* Au3 Bi1 Ca2 Ga9 Zn3 (space group C222): ML-r2SCAN estimated E<sub>gap</sub> 0.00 eV
* Y3RhPt2Ga3 (space group P-62m): ML-r2SCAN rigidity modulus 37.6 GPa
* YThO3I (space group P-3m1): ML-r2SCAN optical permittivity ε<sub>opt</sub> 4.32
* Al1 O1 Sb1 Sr2 (space group P2<sub>1</sub>/m): ML-r²SCAN+rVV10 electron effective mass m* 0.33 mₑ